Output of a DFT surrogate for possibly hypothetical materials

BaHoCuFeO5 in P4mm by ML-PBEsol+U (remark: without LO-TO splitting) => highest zone-center phonon frequency 637 cm-1
Tl2WO3(TeO3) in Pnma, (011) surface by ML-r²SCAN => surface energy 0.2 J/m2